Estimates, from a fitted model

# ML-estimated volume per atom [Å³ per atom]; ML-estimated thermal conductivity [W/m·K]; ML-estimated elastic modulus E [GPa]; ML-estimated fusion temperature [K]
KErBr₄ is 34.4 0.80 18.3 912
K2V2H7BC2O13 is 10.84 1.50 48.2 824
Co₂SiSeO₄ is 12.59 2.88 117 1459
BH₄C₆SeI₃O₂ is 17.79 1.56 15.2 552
RbAsO3 is 17.48 2.18 37.4 932
Rb₆MnCl₈ is 32.6 0.91 22.3 836
F₄LiSc is 11.19 5.3 96 1102
Zr₃GeTe is 21.1 5.7 159 2126
TeH₄O₅ is 9.27 2.53 56 584
Na₂Sb is 29.3 1.22 27.2 951
Lu3Re2O9 is 12.08 3.68 212 2076
ErAsO₄ is 12.83 9.2 160 1948
Rb₂MgCl₄ is 28.7 1.13 27.4 857
CsRb₂FeP₂O₈ (No. 164) is 16.32 1.91 64 1190
Zr₀.₉₅Sc₀.₀₅Al₃ is 17.30 45.5 192 1813
TiFeBiSrO6 is 12.40 1.95 160 1558
BaZnC₂O₆ is 12.28 1.95 77 1205
La₇O₆Cl₉ is 20.9 3.00 85 1721
ScAgMo₂O₈ is 12.89 1.65 79 1268
GdCs₃Se₃O₁₂ is 19.24 1.21 33.7 999
K₃Nb₃O₁₂Y₂ is 14.73 2.08 110 1774
NaBaFeO₃ is 15.69 2.21 90 1535
Rb₄Li₆Ge₅F₃₀ is 13.56 1.79 38.2 799
Li₃Al₂P₃O₁₂ is 9.62 4.01 175 1405
Zn₂SnSe₄ (No. 121) is 25.4 2.51 54 1231
Sr₃CuRuO₆ is 13.63 1.87 139 1735
Mg4Te6H2S2O23 is 13.09 1.30 73 1036
Ca3Bi0.15Pb0.85O (Pm-3m) is 23.0 1.18 98 1797
Hg₃Te₁.₈Se₀.₂IBr is 33.0 0.267 24.2 729
Co3Cr2Ge3O12 is 10.39 4.45 205 1871
NaGaW₂O₈ is 12.13 2.42 104 1256
Zn₃Fe₂(AsO₄)₄ is 12.00 3.76 116 1217